Surrogate-model predictions

When P63/mmc Ti2AlC(0001) on Pnnm OsP2(010) is calculated with ML-estimated r2SCAN+rVV10 (remark: this method failed a lab check: work of separation), the work of separation is 5.5 J/m².

When Pt(111) on YB-ended YB2(11−21) (aluminium diboride structure) is calculated with ML-estimated r2SCAN+rVV10 (remark: this method has passed no lab check, and failed one on pairs that react), the work of separation is 4.6 J/m².

When MgPd (110) deposited on TaN (101̄0) [P6̄m2] is calculated with ML-estimated r2SCAN+rVV10, the work of separation is 1.8 J/m².

When Cu (100) deposited on Ba₂ZrO₄ (001) is calculated with ML-estimated r2SCAN+rVV10 (remark: this method failed a lab check: work of separation), the work of separation is 0.9 J/m².

When P6/mmm VB2(10-11) on P63/mmc MoTe2(0001) is calculated with ML-estimated r2SCAN+rVV10 (remark: this method failed a lab check: work of separation), the work of separation is 0.5 J/m².

When tetragonal HfO₂ (100) deposited on tetragonal ZrO₂ (100) is calculated with ML-estimated r2SCAN+rVV10, the work of separation is 3.6 J/m².

When a film of Ce (111) on PtCoO₂ (011̄2) is calculated with ML-estimated r2SCAN+rVV10 (remark: this method has passed no lab check, and failed one on pairs that react), the work of separation is 3.6 J/m².

We ran ML-estimated r2SCAN+rVV10 on As₂Te₃ (001) deposited on AlP (110) and found that its work of separation is 0.4 J/m².

We ran ML-estimated r2SCAN+rVV10 on Ta₂B (211) deposited on Pt (100) and found that its work of separation is 6.2 J/m².

When LaH₂ (111) deposited on Fe₃C (010) is calculated with ML-estimated r2SCAN+rVV10, the work of separation is 1.9 J/m².

When BaNbO₃ (100) deposited on NdHg (110) is calculated with ML-estimated r2SCAN+rVV10, the work of separation is 1.9 J/m².

When P4/mbm RbAlF4(100) on C2/c GdNbO4(110) is calculated with ML-estimated r2SCAN+rVV10, the work of separation is 1.1 J/m².